Learned estimates of DFT results for possibly hypothetical materials (not calculations):

compound; space group; method; remark; ω_max(Γ) [cm⁻¹]
Cs6CaBr8; Fm-3m; ML-r²SCAN+rVV10; without LO-TO splitting; 179